Predictions of a model fitted to DFT:

* SnIn₂Sc₁₅Zr₁₈ in C2/m: ML-r²SCAN colour CIELAB (L*) 79.0
* Sb₄FeHf₃ in Pmmm: ML-r²SCAN spin polarisation at Fermi level -4 %
* GaSr₆I₂O₁₂ in C2/m: ML-r²SCAN widest phonon gap 34 cm-1
* Ag₃Ca₄ in R3̄m: ML-r²SCAN longitudinal sound speed 3.43 km/s